Surrogate-model predictions

tetragonal RuO₂(101) on a trigonal CaCd₂P₂(0001) substrate by ML-r²SCAN+rVV10 (remark: this method failed a lab check: work of separation) => interfacial work of separation 0.78 J/m2
Pb(001)/berlinite-type AlPO₄(101̄2) interface by ML-r²SCAN+rVV10 (remark: this method failed a lab check: a work of adhesion's change between two substrates) => interfacial work of separation 0.25 J/m2
orthorhombic Cu₃Al(100) on an orthorhombic CdP₂(100) substrate by ML-r²SCAN+rVV10 (remark: this method failed a lab check: work of separation) => interfacial work of separation 1.25 J/m2
cubic PdGa(111) on an orthorhombic FeAs₂(001) substrate by ML-r²SCAN+rVV10 (remark: this method failed a lab check: work of separation) => interfacial work of separation 2.52 J/m2
tetragonal Hf₃Si₂(100) on a cubic HfRu(110) substrate by ML-r²SCAN+rVV10 => interfacial work of separation 3.72 J/m2
cubic PaIr₃(100) on a cubic ScPt₃(111) substrate by ML-r²SCAN+rVV10 => interfacial work of separation 4.18 J/m2
Pm-3m PdCu3(110) on Pm-3m HoMg(100) by ML-r²SCAN+rVV10 => interfacial work of separation 3.42 J/m2
tetragonal OsAl₂(101) on a tetragonal FeGa₃(101) substrate by ML-r²SCAN+rVV10 => interfacial work of separation 3.64 J/m2
orthorhombic SrY₂O₄(101) on an orthorhombic CdP₂(010) substrate by ML-r²SCAN+rVV10 => interfacial work of separation 0.64 J/m2
Pm-3m LuPd(110) on Pnma PtSi(101) by ML-r²SCAN+rVV10 => interfacial work of separation 3.04 J/m2
P63/mcm Sc5Si3(10-10) on Pnma Ir2Si(100) by ML-r²SCAN+rVV10 => interfacial work of separation 5.11 J/m2
rhombohedral Cr₂O₃(011̄2) on a hexagonal WS₂(0001) substrate by ML-r²SCAN+rVV10 => interfacial work of separation 0.45 J/m2
tetragonal Ta₂Ni(101) on a cubic LaSn₃(100) substrate by ML-r²SCAN+rVV10 => interfacial work of separation 3.2 J/m2
orthorhombic RuB₂(110) on a cubic Mo(111) substrate by ML-r²SCAN+rVV10 => interfacial work of separation 4.16 J/m2
tetragonal AlGaAs₂(001) [zincblende (100)] on a tetragonal MgSiAs₂(001) substrate by ML-r²SCAN+rVV10 => interfacial work of separation 1.42 J/m2
Pnnm Pd2B(101) on Pnma CaH2(001) by ML-r²SCAN+rVV10 (remark: this method failed a lab check: work of separation) => interfacial work of separation 1.38 J/m2
tetragonal Fe₂B(001) on a hexagonal CrSb(0001) substrate by ML-r²SCAN+rVV10 => interfacial work of separation 3.61 J/m2
Pm-3m Ti3AlC(110) on Fm-3m Ag(100) by ML-r²SCAN+rVV10 => interfacial work of separation 3.13 J/m2
Co(0001)/Mo-terminated cubic perovskite-type SrMoO₃(001) interface by ML-r²SCAN+rVV10 (remark: this method has passed no lab check, and failed one on pairs that react) => interfacial work of separation 2.49 J/m2
cubic FeNi₃(100) on a cubic K₂SnCl₆(100) substrate by ML-r²SCAN+rVV10 (remark: this method failed a lab check: work of separation) => interfacial work of separation 0.45 J/m2
orthorhombic BaPd(010) on a tetragonal K₂PdCl₄(001) substrate by ML-r²SCAN+rVV10 (remark: this method failed a lab check: work of separation) => interfacial work of separation 1.05 J/m2
hexagonal SrPd₅(0001) on a hexagonal YGa₂(0001) substrate by ML-r²SCAN+rVV10 => interfacial work of separation 4.04 J/m2
cubic TiRu(111) on an orthorhombic Cu₂GeTe₃(101) substrate by ML-r²SCAN+rVV10 => interfacial work of separation 3.35 J/m2
orthorhombic Ta₅B₆(010) on an orthorhombic AuSn₄(110) substrate by ML-r²SCAN+rVV10 => interfacial work of separation 2.83 J/m2
hexagonal YCo₅(0001) on a tetragonal ZrS(001) substrate by ML-r²SCAN+rVV10 => interfacial work of separation 2.06 J/m2
P6/mmm SrAg5(10-10) on P6322 Ni3N(10-11) by ML-r²SCAN+rVV10 => interfacial work of separation 2.62 J/m2
hexagonal Os(101̄0) on a monoclinic MnPS₃(001) substrate by ML-r²SCAN+rVV10 (remark: this method failed a lab check: work of separation) => interfacial work of separation 1.56 J/m2
Pm-3m PrCd(110) on Im-3m Na(100) by ML-r²SCAN+rVV10 => interfacial work of separation 0.78 J/m2
orthorhombic Pb₃O₄(100) on a cubic SrF₂(110) substrate by ML-r²SCAN+rVV10 => interfacial work of separation 0.48 J/m2
orthorhombic Co₂Si(100) on a cubic NbC(100) substrate by ML-r²SCAN+rVV10 => interfacial work of separation 4.22 J/m2
tetragonal BaHfN₂(001) on an orthorhombic SrHfO₃(010) substrate by ML-r²SCAN+rVV10 => interfacial work of separation 2.81 J/m2
tetragonal NbAs(103) on a cubic ZrO₂(110) substrate by ML-r²SCAN+rVV10 (remark: this method failed a lab check: work of separation) => interfacial work of separation 1.23 J/m2